La2Zn2O5 (space group C2/c) was studied in ML-PBEsol+U (remark: without LO-TO splitting), where its maximum zone-center phonon frequency (no LO-TO splitting) equals 615 cm-1. rubidium cadmium bromide (space group No. 194) was studied in ML-r²SCAN+rVV10 (remark: without LO-TO splitting), where its maximum zone-center phonon frequency (no LO-TO splitting) equals 192 cm-1. Within ML-DFT-r2SCAN, ZrOsIrSb (space group F-43m) (remark: without LO-TO splitting) is found to have a maximum zone-center phonon frequency (no LO-TO splitting) of 198 cm-1. Within ML-r²SCANh, SSb$_2$Sr$_4$ (space group No. 139) (remark: without LO-TO splitting) is found to have a maximum zone-center phonon frequency (no LO-TO splitting) of 305 cm-1. AlBaLaNb$_2$O$_{11}$Ti (space group No. 2) was studied in ML-DFT-r2SCAN (remark: without LO-TO splitting), where its maximum zone-center phonon frequency (no LO-TO splitting) equals 859 cm-1. Al$_4$HoSb$_5$ (space group No. 44) was studied in ML-r²SCAN+rVV10 (remark: without LO-TO splitting), where its maximum zone-center phonon frequency (no LO-TO splitting) equals 331 cm-1. As$_2$BaSi (space group No. 122) was studied in ML-r²SCAN+rVV10 (remark: without LO-TO splitting), where its maximum zone-center phonon frequency (no LO-TO splitting) equals 397 cm-1. Within ML-DFT-r2SCAN, Gd$_{16}$O$_{21}$ (space group No. 75) (remark: without LO-TO splitting) is found to have a maximum zone-center phonon frequency (no LO-TO splitting) of 562 cm-1. Within ML-r²SCAN+U, Al$_6$Cl$_{15}$Cr$_5$Er$_2$O$_8$ (space group No. 11) (remark: without LO-TO splitting) is found to have a maximum zone-center phonon frequency (no LO-TO splitting) of 897 cm-1. Hf$_5$O$_{13}$W (space group No. 14) was studied in ML-DFT-HSE06 (remark: without LO-TO splitting), where its maximum zone-center phonon frequency (no LO-TO splitting) equals 883 cm-1. GeIn$_2$Se$_5$ (space group No. 64) was studied in ML-r²SCAN+rVV10 (remark: without LO-TO splitting), where its maximum zone-center phonon frequency (no LO-TO splitting) equals 299 cm-1. BaLa$_{13}$Mg$_3$Pd$_2$ (space group No. 148) was studied in ML-DFT-r2SCAN (remark: without LO-TO splitting), where its maximum zone-center phonon frequency (no LO-TO splitting) equals 162 cm-1. Cd$_4$Fe$_3$O$_{10}$Y (space group No. 65) was studied in ML-DFT-r2SCAN (remark: without LO-TO splitting), where its maximum zone-center phonon frequency (no LO-TO splitting) equals 675 cm-1. BiCsO$_2$ (space group No. 57) was studied in ML-DFT-r2SCAN (remark: without LO-TO splitting), where its maximum zone-center phonon frequency (no LO-TO splitting) equals 606 cm-1. Within ML-PBE0, C$_6$F$_{49}$Li$_7$Zr$_6$ (space group No. 148) (remark: without LO-TO splitting) is found to have a maximum zone-center phonon frequency (no LO-TO splitting) of 1312 cm-1. Mn$_2$S$_2$Se$_4$VZn$_3$ (space group No. 38) was studied in ML-r²SCAN+rVV10 (remark: without LO-TO splitting), where its maximum zone-center phonon frequency (no LO-TO splitting) equals 338 cm-1. AsCrMn$_2$Na$_2$O$_7$ (space group No. 36) was studied in ML-PBEsol+U (remark: without LO-TO splitting), where its maximum zone-center phonon frequency (no LO-TO splitting) equals 797 cm-1. ZnIn2S4 (space group I-42m) was studied in ML-DFT-r2SCAN (remark: without LO-TO splitting), where its maximum zone-center phonon frequency (no LO-TO splitting) equals 332 cm-1. Within ML-DFT-r2SCAN, F$_2$O$_3$SeZn$_2$ (space group No. 62) (remark: without LO-TO splitting) is found to have a maximum zone-center phonon frequency (no LO-TO splitting) of 818 cm-1. MnO$_{36}$Y$_{17}$Zr$_6$ (space group No. 1) was studied in ML-DFT-r2SCAN (remark: without LO-TO splitting), where its maximum zone-center phonon frequency (no LO-TO splitting) equals 644 cm-1. Within ML-r²SCAN+rVV10, As$_2$Ga$_2$Sr (space group No. 166) (remark: without LO-TO splitting) is found to have a maximum zone-center phonon frequency (no LO-TO splitting) of 247 cm-1. Within ML-r²SCAN+U, Ge2V4O9 (space group P-3c1) (remark: without LO-TO splitting) is found to have a maximum zone-center phonon frequency (no LO-TO splitting) of 695 cm-1. Within ML-r²SCAN+rVV10, ZnMnZrS4 (space group Imma) (remark: without LO-TO splitting) is found to have a maximum zone-center phonon frequency (no LO-TO splitting) of 367 cm-1. Within ML-r²SCAN+rVV10, BiAlSe (space group P21/m) (remark: without LO-TO splitting) is found to have a maximum zone-center phonon frequency (no LO-TO splitting) of 403 cm-1.